Compound; Space group; Case; Functional; Remark; Result
Mg2Hf3O8(110) surface; C2/m, #12; -; ML-r2SCAN meta-GGA; -; surface energy 1.11 J/m2
LaRh2Si2; I4/mmm; neutral La vacancy, La-rich; ML-r2SCAN meta-GGA; -; formation energy 4.17 eV
MgBe3Se4; P-4m2, #115; vanadium-on-Mg substitution, in the growth that favours it most; ML-r2SCAN+rVV10 with HSE06 band edges; further charges may be stable; formation energy with Fermi level in mid gap 0.94 eV
β-(Al0.75Ga0.25)2O3/β-Al1.25In0.5Ga0.25O3 heterojunction, strained to β-Ga2O3 (−201); -; -; an ML model of a dielectric-dependent hybrid + spin-orbit coupling; this method failed a lab check; electron barrier from the first layer into the second -0.58 eV
CsFeWO5; Pnna, #52; -; ML-HSE06 hybrid DFT; -; predicted band gap 3.86 eV
P63/mmc Sc2O2S(0001)/R-3m TlSbTe2(10-14); -; -; ML-r2SCAN+rVV10; this method failed a lab check; work of separation 0.37 J/m²
orthorhombic perovskite-type SrSnO3(001)–Rh(001) interface; -; -; ML-r2SCAN+rVV10 with HSE06 band edges; -; electron barrier 0.61 eV
Sb; R-3m, #166; dilute Rh dopant; ML-r2SCAN+rVV10; -; heat of solution from its element 0.23 eV
I4/mmm Ba2HfS4(001)/Pnma Sr2Sn(100) interface; -; -; ML-r2SCAN+rVV10 with HSE06 band edges; -; valence offset (film less substrate) -2.39 eV
Si0.5625Ge0.40625Sn0.03125/Si0.75Ge0.15625Sn0.09375 on AlP0.5Sb0.5(001); -; -; ML-HSE06 + spin-orbit coupling; this method failed a lab check; hole barrier from the first layer into the second 0.08 eV
AlGaAs (Al content 50%)/MgSTe (Te content 12.5%) heterojunction, strained to Si0.78125Ge0.21875 (001); -; -; ML-HSE06 + spin-orbit coupling; this method failed a lab check; hole barrier from the first layer into the second 1.44 eV
Pt3Sn/ZnO(0001) contact; -; -; ML-r2SCAN meta-GGA; -; interface energy 1.01 J/m²
non-crystalline Sc2O3-SnO2-Y2O3 (molar ratio 48.8:45:6.2); -; -; ML-r2SCAN meta-GGA; a learned potential made the glass; predicted gap with tail states 3.51 eV
WB on BeTe(001); -; -; ML-r2SCAN with HSE06 band edges; this method failed a lab check; electron barrier 2.03 eV
HfMn4Fe6; Fd-3m, #227; -; ML-r2SCAN meta-GGA; -; formation energy 0.04 eV/atom
Ti2SnO5; P21, #4; -; ML-r2SCAN meta-GGA; -; electronic permittivity 6.00